Estimated by a model fitted to DFT

At the ML-r²SCAN level, migration of the Mn interstitial in polar orthorhombic HfO2 (Pca2_1) (2+ charge state) shows a migration barrier of 2.72 eV.
According to ML-HSE06, Br on N's site next to S on N's site in β-Si3N4 (P63/m) (remark: shallow levels aren't counted) has a (−/3−) transition level above the valence band of 5.47 eV.
At the ML-HSE06 level, the vacancy–Fe complex (v_C–Fe_i) in C (Fd-3m) (remark: shallow levels aren't counted) shows a (−/2−) double acceptor level above the valence band of 4.71 eV.
According to ML-estimated HSE06, the Li–Sr complex (Li_Zn–Sr_Zn) in wurtzite ZnO (remark: shallow levels aren't counted) has a (0/−) acceptor level above the valence band of 0.36 eV.